Surrogate-model predictions

compound  space group  system  functional  remark  result
beta-Si3N4  P63/m  P on Si's site next to interstitial Be  ML-HSE06  shallow levels aren't counted  double acceptor level (−1/−2) above Ev 4.99 eV
alpha-quartz SiO₂  P3₂21  As at the Si position adjacent to the Cu interstitial (As_Si–Cuᵢ)  ML-HSE06  shallow levels aren't counted  triple donor level (+3/+2) above Ev 0.39 eV
wurtzite BeO  P6₃mc  Ti at the Be position adjacent to Ti at the Be position (TiBe–TiBe)  surrogate HSE06  shallow levels aren't counted  transition level (−3/−4) above Ev 9.45 eV
4H-SiC  P6₃mc  Mn interstitial adjacent to the O interstitial (Mnᵢ–Oᵢ)  ML-HSE06  shallow levels aren't counted  double donor level (+2/+1) above Ev 0.83 eV
AlN  -  C at the N position adjacent to Te at the N position (CN–TeN)  ML-estimated HSE06  shallow levels aren't counted  triple donor level (+3/+2) above Ev 0.5 eV
bixbyite In₂O₃  Ia3̄  N at the O position adjacent to the Cu interstitial (N_O–Cuᵢ)  estimated HSE06  shallow levels aren't counted  transition level (+4/+2) above Ev 0.75 eV
corundum (Al₂O₃)  -  C at the O position adjacent to the Co interstitial (C_O–Coᵢ)  ML-HSE06  shallow levels aren't counted  transition level (+4/+2) above Ev 1.98 eV
β-Ga2O3  C2/m  C on O's site next to K on Ga's site  surrogate HSE06  shallow levels aren't counted  double acceptor level (−1/−2) above Ev 3.96 eV
h-BN  P6₃/mmc  N antisite on the B site adjacent to Y at the B position (NB–YB)  estimated HSE06  shallow levels aren't counted  double donor level (+2/+1) above Ev 0.71 eV
wurtzite ZnO  P63mc  C on O's site next to N on O's site  ML-estimated HSE06  shallow levels aren't counted  transition level (+1/−1) above Ev 1.96 eV
HfO₂  Pca2₁  Ta at the Hf position adjacent to the K interstitial (Ta_Hf–Kᵢ)  ML-HSE06  shallow levels aren't counted  donor level (+1/0) above Ev 4.86 eV
cubic Y2O3  Ia-3  I on O's site next to Si on Y's site  ML-estimated HSE06  shallow levels aren't counted  double acceptor level (−1/−2) above Ev 4.91 eV
cubic Sc₂O₃  -  C at the O position adjacent to Mg at the Sc position (CO–MgSc)  ML-estimated HSE06  shallow levels aren't counted  transition level (+3/+1) above Ev 3.17 eV
Si  -  S at a substitutional site adjacent to the Mn interstitial (S_Si–Mnᵢ)  surrogate HSE06  shallow levels aren't counted  donor level (+1/0) above Ev 1.03 eV
2H-WSe₂  P6₃/mmc  Mg at the W position adjacent to the vanadium interstitial  ML-HSE06  shallow levels aren't counted  double acceptor level (−1/−2) above Ev 1.42 eV
HfZrO4  Pc  Ga on Zr's site next to Ge on Zr's site, an ordered alloy  surrogate HSE06  shallow levels aren't counted  acceptor level (0/−1) above Ev 0.98 eV
zinc-blende InP  F-43m  Ga on In's site next to interstitial H  ML-HSE06  shallow levels aren't counted  transition level (+1/−1) above Ev 1.33 eV
rutile SnO2  P42/mnm  S on O's site next to interstitial Fe  ML-predicted HSE06  shallow levels aren't counted  transition level (+4/+2) above Ev 0.79 eV
C  Fd3̄m  Ge at a substitutional site adjacent to the O interstitial (Ge_C–Oᵢ)  ML-predicted HSE06  shallow levels aren't counted  transition level (0/−2) above Ev 3.91 eV
InGaZnO₄  P2/m  N at the O position adjacent to Sr at the Zn position (NO–SrZn), atomically ordered alloy  ML-HSE06  shallow levels aren't counted  transition level (+4/+2) above Ev 1.02 eV
GaN  -  Hf at the Ga position adjacent to the F interstitial (Hf_Ga–Fᵢ)  ML-estimated HSE06  shallow levels aren't counted  donor level (+1/0) above Ev 0.23 eV
molybdenite (MoS₂)  P6₃/mmc  B at the Mo position adjacent to B at the Mo position (BMo–BMo)  ML-estimated HSE06  shallow levels aren't counted  triple acceptor level (−2/−3) above Ev 1.08 eV
monoclinic ZrO₂  P2₁/c  Ba at the Zr position adjacent to Ge at the Zr position (BaZr–GeZr)  surrogate HSE06  shallow levels aren't counted  transition level (0/−2) above Ev 1.85 eV
hexagonal La₂O₃  P3̄m1  Li at the La position adjacent to the K interstitial (Li_La–Kᵢ)  estimated HSE06  shallow levels aren't counted  transition level (+1/−1) above Ev 1.18 eV